Provenance: each value below was estimated by a machine-learned model emulating the named method, and none was calculated or measured. Some random noise has been added.

Density functional theory with ML-estimated r2SCAN puts the solute segregation energy (energy with the dopant at its preferred interface site less that with it in the semiconductor) for an interstitial N atom at the interface that Si(001) forms with TiCu (remark: an idealized interface) at -2.3 eV.
For a substitutional As atom at the Si(001) face beneath a layer of a-Ga2O3 (remark: an idealized interface; a learned potential made the glass), the interface segregation energy (referenced to the dopant inside the semiconductor, negative if the best interface site attracts it) expected from ML-estimated r2SCAN is -0.8 eV.
Going by ML-estimated r2SCAN, the impurity-modified work of separation for the W(110)/Si-ended 312 MAX-type Ti3SiC2(0001) boundary decorated with a sheet density of 2.5e14 N atoms per cm² (remark: not checked against measurements) should be 3.8 J m-2.
Next is one Nb atom in an interstitial position attached to a dopant-vacancy complex of composition As3V in silicon-I (remark: all defects neutral), where ML-estimated HSE06 puts the interstitial trapping energy at 2.15 eV.
Result for a fluorine atom occupying a phosphorus lattice site paired with a tin atom occupying a gallium lattice site in zinc-blende GaP, ML-estimated HSE06 level, binding energy (positive means attraction) for neutral pair from neutral constituents: about 1.2 eV.
In ML-estimated r2SCAN, the segregation energy per dopant atom associated with In occupying one Ge site at an interface site in the Hf/Ge(001) stack (remark: an idealized interface) is about -1.0 eV.
Based on ML-estimated r2SCAN, the bulk-to-interface transfer energy (dopant energy at the best interface site minus that in the semiconductor) for one Mg atom in place of a host Si atom at the boundary between Si(110) and a film of TiAl2 (remark: an idealized interface) is estimated at -3.0 eV.
Question: For Li at an interstitial site at the junction of a-ZrO1.71N0.19 and SiGe3(001) (remark: an idealized interface; a learned potential made the glass), what is the segregation energy (minimum dopant energy over interface sites minus its energy within the semiconductor) in ML-estimated r2SCAN? Answer: -2.18 eV.
In this work, the relaxed separation work for a film of Pd(001) on rock salt-type NbN(001) with Cl impurities at 6.2e14 cm⁻² at the interface (remark: this method has passed no lab check, and failed one on pairs that react) at the ML-estimated r2SCAN+rVV10 level is about 1.0 J m-2.
With exchange and correlation described by ML-estimated r2SCAN, the segregation energy (energy change on moving the dopant from inside the semiconductor to its most stable interface site) for the Ga/SiGe(001) interface with a single Be atom replacing Si (remark: an idealized interface) is about -0.6 eV.
Method: ML-estimated r2SCAN; property: work of separation after relaxation; structure: a layer of Na(110) on a substrate of rock salt-type BaO(001) with Cl at a coverage of 0.80 ML sandwiched between them (remark: not checked against measurements); value: 0.7 J m-2.
